| Compound | Symmetry | Method | Result |
|---|---|---|---|
| HfTiSb | I4/mmm | ML-r²SCAN | plasma frequency 3.11 eV |
| Ti10Sn3Sb3 | P-62m | ML-r²SCAN | plasma frequency 2.08 eV |
| La3Tm2Te3N | Fddd | ML-r²SCAN | plasma energy in r2SCAN 2.25 eV |
| Hf2Mg2Zn4Ir7Au | P4/mmm | ML-r²SCAN | plasma frequency 4.51 eV |
| Ir7Rh3 | P63mc | ML-r²SCAN | plasma frequency 7.12 eV |
| monoclinic TaPdRh2S8 | P2/m, #10 | ML-r²SCAN | plasma frequency 2.11 eV |
| CrGeTe3 | Cmc21 | ML-r2SCAN+rVV10 | plasma frequency 1.83 eV |
| tetragonal LaIrAs | I41md, #109 | ML-r²SCAN | plasma frequency 2.95 eV |
| monoclinic Mg2HfRh2Cr | Pm, #6 | ML-r²SCAN | plasma energy in r2SCAN 2.56 eV |
| tetragonal MnB | I41/amd, #141 | ML-r²SCAN | plasma energy in r2SCAN 3.43 eV |
| orthorhombic NdZn3 | Pnma, #62 | ML-r²SCAN | plasma frequency 3.20 eV |
| trigonal Mg2Ti5Al7Ga16 | P-3m1, #164 | ML-r²SCAN | plasma frequency 3.50 eV |
| SnMnZn4In | I-4m2 | ML-r²SCAN | plasma frequency 4.71 eV |
| orthorhombic Zr8Zn3Au9 | C222, #21 | ML-r²SCAN | plasma frequency 2.54 eV |
| orthorhombic Mg5ZnGa5Ni6SnGe6 | Cmmm, #65 | ML-r²SCAN | plasma frequency 4.48 eV |
| Ba2MgRhZn6 | Fm-3m | ML-r²SCAN | plasma frequency 3.15 eV |